These calculated values have been blurred a little, so none is exact

anatase TiO2, Mg substituting for Ti beside a Mg_Ti substitution
functional: approximate HSE06
remark: the host may rearrange around Mg_Ti–Mg_Ti(0); the host may rearrange around Mg_Ti–Mg_Ti(-1)
thermodynamic charge transition level (0/-1) from the valence band: 1.01 eV

bulk 2H-WSe2, Se vacancy beside a Cl_Se substitution
functional: approximate HSE06
+1/0 ionization level above the VBM: 0.67 eV

fluorite CaF2, extra H atom between lattice sites with a single O atom replacing F as its nearest neighbour
functional: approximate HSE06
transition level above valence band (+2/+1): 1.53 eV

β-Ga2O3, nearest-neighbor pair of a Li_i interstitial and Li in place of one Ga atom
functional: approximate HSE06
ε(+1/0) above the valence band maximum: 0.81 eV

monoclinic HfO2 in P21/c, Ba_Hf-Ca_Hf complex
functional: approximate HSE06
remark: the host may rearrange around Ba_Hf–Ca_Hf(0); the host may rearrange around Ba_Hf–Ca_Hf(-2)
0/-2 charge-state transition energy above the VBM: 1.42 eV

α-Al2O3, Ca at a site normally held by Al immediately neighbouring a vacancy left by a missing O atom
functional: approximate HSE06
0/-1 level relative to the VBM: 4.96 eV

wurtzite ZnO in P63mc, Ag on Zn's site next to Sn on Zn's site
functional: approximate HSE06
remark: at or just beyond a band edge in HSE06
ε(+1/0) above the valence band maximum: 3.09 eV

rock-salt MgO, one F atom in place of a host O atom and a single B atom replacing Mg on neighbouring sites
functional: approximate HSE06
remark: B_Mg–F_O can rearrange into a lower defect
transition level above valence band (+1/0): 5.29 eV

4H-SiC in P63mc, Cl_C-F_i pair
functional: approximate HSE06
+2/+1 thermodynamic level (from VBM): 2.32 eV

alpha-quartz SiO2 in P3221, F interstitial
functional: approximate HSE06
remark: F_i(+1) can rearrange into a lower defect; F_i can rearrange into a lower defect
thermodynamic +1/0 level above the valence band: 0.46 eV

diamond cubic Si in Fd-3m, B_Si-Ga_Si pair
functional: approximate HSE06
0/-1 level relative to the VBM: 0.22 eV

zinc-blende BAs, B vacancy
functional: approximate HSE06
remark: at or just beyond a band edge in HSE06
thermodynamic charge transition level (+1/0) from the valence band: -0.58 eV